Surrogate-model predictions

surrogate HSE06 hybrid DFT gives the W–P complex (W_Zr–P_O) in monoclinic ZrO2 a binding energy (positive if they attract) (Fermi level at the host's own trapped hole's level) of -3.63 eV.
surrogate HSE06 hybrid DFT predicts that As on Hf's site next to Mg on Hf's site in HfO2 (space group Pca21) (remark: shallow levels aren't counted) has a transition level above valence band (-1/-3) of 3.67 eV.
ML-estimated r2SCAN meta-GGA predicts that vacancy-assisted diffusion of substitutional Ti on C sites in SiC (space group F-43m, cubic) (3C, doubly negative) has a migration barrier of 4.91 eV.
ML-r2SCAN meta-GGA gives Sr_i migration in Si (doubly positive) a migration barrier of 1.54 eV.
estimated HSE06 hybrid DFT predicts that the Ni–Hf complex (Ni_i–Hf_Ga) in monoclinic Ga2O3 has a binding energy (positive if they attract) (Fermi level at mid-gap) of -0.91 eV.
estimated HSE06 hybrid DFT gives a complex of a vanadium interstitial and a substitutional C impurity at the O site in α-Al2O3 a binding energy (positive if they attract) (Fermi level at mid-gap) of 2.9 eV.
surrogate HSE06 hybrid DFT gives the C–Zr complex (C_i–Zr_Si) in low quartz (SiO2) (remark: shallow levels aren't counted) a transition level below conduction band (+1/0) of 4.4 eV.
estimated HSE06 hybrid DFT predicts that Lu on Si's site next to P on Si's site in Si2N2O (space group Cmc21) has a binding energy (positive if they attract) (between neutral defects) of 5.3 eV.
surrogate HSE06 hybrid DFT predicts that the Li–I complex (Li_Zn–I_O) in ZnO has a binding energy (positive if they attract) (between neutral defects) of 3.5 eV.